{"formula": "Pb2Zn2La", "sg": "I4/mmm, No. 139", "case": "paired Pb-on-Zn and Zn-on-Pb antisites, charge: 0", "xc": "ML-r²SCAN", "ΔE for site exchange of a nearby atom pair [eV]": 0.76}
{"formula": "Co4AgNb3Sr2", "sg": "P-4m2, No. 115", "case": "paired Ag-on-Co and Co-on-Ag antisites, charge: 0", "xc": "ML-r²SCAN", "ΔE for site exchange of a nearby atom pair [eV]": 0.04}